* rhombohedral Ba₂AgO₂F (#166): ML-r2SCAN hole effective mass in the ab plane 8 mₑ
* rhombohedral PuSi₃As₃ (#148): ML-r2SCAN hole effective mass in the ab plane 1.5 mₑ
* trigonal Ca₃Zn₂Ag₂P₄ (#164): ML-r2SCAN hole effective mass in the ab plane 0.17 mₑ
* rhombohedral LiYIn₂Br₆ (#146): ML-r²SCAN+rVV10 hole effective mass in the ab plane 2.4 mₑ